TbMn2Ni2Ir6 (I4/mmm)
functional: ML-r2SCAN
colour CIELAB (L*): 83.8

Ba2Zn3Rh2 (C2/m, #12)
functional: ML-r2SCAN
sunlight absorbed by an opaque piece: 43.3 %

Ca2NiN2 (I4/mmm, #139), 300 K
functional: ML-r2SCAN
lattice thermal conductivity: 15.2 W/(m K)

Cr6SbSe5 (P-62m, #189)
functional: ML-r2SCAN+rVV10
elastic constant (C12): 53 GPa